Machine-learning estimates, not calculations

Q: What does ML-r2SCAN+rVV10 give for the hexagonal C(0001)/cubic CsF(110) interface (remark: this method failed a lab check: work of separation)?
A: The work of separation is 0.2 J/m².

Task: estimate the ML-r2SCAN+rVV10 result for the orthorhombic HfGe₂(001)/orthorhombic CaTi₂O₄(001) interface.
Answer: work of separation 1.3 J/m²

Q: What does ML-r2SCAN+rVV10 give for the hexagonal Tb(0001)/hexagonal GaS(0001) interface (remark: this method failed a lab check: work of separation)?
A: The work of separation is 2.4 J/m².

Q: What does ML-r2SCAN+rVV10 give for the cubic BAs(111)B/hexagonal YSF(0001) interface?
A: The work of separation is 0.5 J/m².

Task: estimate the ML-r2SCAN+rVV10 result for the hexagonal Ru(0001)/rhombohedral NaN₃(112̄0) interface (remark: this method failed a lab check: work of separation).
Answer: work of separation 0.7 J/m²

Task: estimate the ML-r2SCAN+rVV10 result for Ag(111) on Li₂SiO₃(100) (remark: this method failed a lab check: a work of adhesion's change between two substrates).
Answer: work of separation 0.4 J/m²

Task: estimate the ML-r2SCAN+rVV10 result for the tetragonal BaTiO₃(100)/tetragonal ZnSnP₂(100) interface.
Answer: work of separation 0.6 J/m²

Q: What does ML-r2SCAN+rVV10 give for the hexagonal Zr(0001)/orthorhombic LaYO₃(100) interface (remark: this method failed a lab check: work of separation)?
A: The work of separation is 2 J/m².

Q: What does ML-r2SCAN+rVV10 give for the cubic LaSb(100)/orthorhombic GeSe(100) interface (remark: this method failed a lab check: work of separation)?
A: The work of separation is 0.7 J/m².

Task: estimate the ML-r2SCAN+rVV10 result for the hexagonal TiB₂(0001)/cubic SmRh(100) interface.
Answer: work of separation 5.1 J/m²

Task: estimate the ML-r2SCAN+rVV10 result for the orthorhombic TiSi(110)/hexagonal BaAg₅(112̄1) interface.
Answer: work of separation 1.8 J/m²

Q: What does ML-r2SCAN+rVV10 give for F-43m CdS(100) on I-4 ZnIn2Se4(100)?
A: The work of separation is 1 J/m².

Q: What does ML-r2SCAN+rVV10 give for R-3 MgTiO3(10-14) on I-42m NiSi3P4(102)?
A: The work of separation is 1 J/m².

Q: What does ML-r2SCAN+rVV10 give for the hexagonal Pt₂Si₃(0001)/rhombohedral RbErO₂(101̄4) interface (remark: this method failed a lab check: work of separation)?
A: The work of separation is 1.5 J/m².

Task: estimate the ML-r2SCAN+rVV10 result for the cubic Ni₃Ge(110)/rhombohedral Ni₃C(011̄2) interface.
Answer: work of separation 4.5 J/m²

Task: estimate the ML-r2SCAN+rVV10 result for the hexagonal LaGa₂(0001)/cubic Pt(111) interface.
Answer: work of separation 4.2 J/m²

Task: estimate the ML-r2SCAN+rVV10 result for C2/m TaAs2(10-1) on Fm-3m Cu(100).
Answer: work of separation 2.1 J/m²

Task: estimate the ML-r2SCAN+rVV10 result for the orthorhombic FeB(110)/tetragonal V₃B₂(110) interface.
Answer: work of separation 5.2 J/m²

Task: estimate the ML-r2SCAN+rVV10 result for the cubic CoSi(100)/cubic HfN(100) interface.
Answer: work of separation 3.1 J/m²

Q: What does ML-r2SCAN+rVV10 give for Pnma MoGe2(100) on I4/mmm Rb2CaH4(001) (remark: this method failed a lab check: work of separation)?
A: The work of separation is 0.5 J/m².

Q: What does ML-r2SCAN+rVV10 give for Pnma La2TiO5(001) on P-4m2 InGaSb2(100) [zincblende (110)]?
A: The work of separation is 0.7 J/m².

Q: What does ML-r2SCAN+rVV10 give for the tetragonal Cu₂HgGeS₄(001)/cubic MnSe(100) interface?
A: The work of separation is 0.8 J/m².

Task: estimate the ML-r2SCAN+rVV10 result for the cubic Ta(100)/cubic BAs(110) interface (remark: this method failed a lab check: work of separation).
Answer: work of separation 3.2 J/m²

Q: What does ML-r2SCAN+rVV10 give for Fm-3m ScAs(100) on P63/mcm Sc5Ge3(10-10)?
A: The work of separation is 2 J/m².